Estimated by a model fitted to DFT

- film of Cmcm ScGe (111) on Pm$\bar{3}$m ErMg (100): ML-predicted r2SCAN+rVV10 work of separation 2.21 J/m²
- film of P$\bar{6}$m2 MoP (10$\bar{1}$0) on Im$\bar{3}$m Mo (100): ML-predicted r2SCAN+rVV10 work of separation 5.21 J/m²
- film of Pa$\bar{3}$ PtP$_{2}$ (100) on P4/nmm BaZrN$_{2}$ (001): ML-predicted r2SCAN+rVV10 work of separation 1.08 J/m²
- film of Fm$\bar{3}$m Co (110) on P4$_{2}$/nmc HfO$_{2}$ (001): ML-predicted r2SCAN+rVV10 (remark: this method failed a lab check: work of separation) work of separation 1.59 J/m²
- film of F$\bar{4}$3m ZnSe (110) on R$\bar{3}$m BaSiF$_{6}$ (11$\bar{2}$0): ML-predicted r2SCAN+rVV10 work of separation 0.2 J/m²
- film of P4/mmm MnIr (110) on Pnma GeSe (100): ML-predicted r2SCAN+rVV10 (remark: this method failed a lab check: work of separation) work of separation 1.99 J/m²
- Mg (0001) on top of Ta$_{2}$O$_{5}$ (100): ML-predicted r2SCAN+rVV10 (remark: this method failed a lab check: a work of adhesion's change between two substrates) work of separation 0.88 J/m²
- film of I4/mmm Tb$_{2}$O$_{2}$Te (103) on F$\bar{4}$3m AlAs (110): ML-predicted r2SCAN+rVV10 work of separation 0.91 J/m²
- Pm-3m LuMg(110) on Fm-3m CoSi2(111): ML-predicted r2SCAN+rVV10 work of separation 3.18 J/m²
- film of Pm$\bar{3}$m HfRu (110) on Cmcm FeAl$_{6}$ (100): ML-predicted r2SCAN+rVV10 work of separation 3.45 J/m²
- Fdd2 Y3Ge5(001) on Fm-3m VN(100): ML-predicted r2SCAN+rVV10 work of separation 1.5 J/m²
- film of Fm$\bar{3}$m Ir (111) on P$\bar{3}$m1 AgScSe$_{2}$ (10$\bar{1}$2): ML-predicted r2SCAN+rVV10 (remark: this method failed a lab check: work of separation) work of separation 1.87 J/m²
- film of P6$_{3}$/mmc PtSb (10$\bar{1}$1) on Pnma LaAsTe (101): ML-predicted r2SCAN+rVV10 (remark: this method failed a lab check: work of separation) work of separation 1.38 J/m²
- film of P4$_{2}$/mnm MoO$_{2}$ (101) on Pnna SnWO$_{4}$ (010): ML-predicted r2SCAN+rVV10 (remark: this method failed a lab check: work of separation) work of separation 1.21 J/m²
- film of P4/mmm NbIr (110) on I4$_{1}$/amd WB (001): ML-predicted r2SCAN+rVV10 work of separation 5.33 J/m²
- film of Im$\bar{3}$m W (111) on F$\bar{4}$3m AgI (111)B: ML-predicted r2SCAN+rVV10 (remark: this method failed a lab check: work of separation) work of separation 1.85 J/m²
- film of C2/m CoGe (100) on Pnma Cr$_{3}$C$_{2}$ (001): ML-predicted r2SCAN+rVV10 work of separation 3.84 J/m²
- film of Pmmn RuB$_{2}$ (001) on Fm$\bar{3}$m Co (111): ML-predicted r2SCAN+rVV10 work of separation 3.01 J/m²
- film of Pnma ScAlO$_{3}$ (100) on P4$_{1}$2$_{1}$2 SiO$_{2}$ (001): ML-predicted r2SCAN+rVV10 work of separation 2.63 J/m²
- film of Pm$\bar{3}$m HfRu (100) on P6$_{3}$mc ZnO (10$\bar{1}$0): ML-predicted r2SCAN+rVV10 (remark: this method failed a lab check: work of separation) work of separation 2.93 J/m²
- film of Fm$\bar{3}$m CoSi$_{2}$ (111) on Pm$\bar{3}$m PrB$_{6}$ (111): ML-predicted r2SCAN+rVV10 work of separation 1.98 J/m²
- film of P2$_{1}$/c ZnAs$_{2}$ (100) on F$\bar{4}$3m AlP (110): ML-predicted r2SCAN+rVV10 work of separation 0.49 J/m²
- film of Pca2$_{1}$ CoAsS (120) on R$\bar{3}$m SrCN$_{2}$ (01$\bar{1}$2): ML-predicted r2SCAN+rVV10 work of separation 0.62 J/m²
- film of P6$_{3}$/mmc Be (0001) on Pm$\bar{3}$m LaMg (111): ML-predicted r2SCAN+rVV10 work of separation 2.38 J/m²